Machine-learning estimates, not calculations

Fm-3m Pt (111)/Cmc21 MoP2 (111) stack by estimated r2SCAN+rVV10 => work of separation W_sep 3.68 J m-2
Pm-3n W (100)/P4/nmm ZrSiSe (001) stack by estimated r2SCAN+rVV10 => work of separation W_sep 2.17 J m-2
P-3m1 Sc2C (01-11)/Pnma YF3 (010) stack by estimated r2SCAN+rVV10 (remark: this method failed a lab check: work of separation) => work of separation W_sep 0.82 J m-2
I-43m Ca4Al6O13(100) on Fm-3m BaS(100) by estimated r2SCAN+rVV10 => work of separation W_sep 0.89 J m-2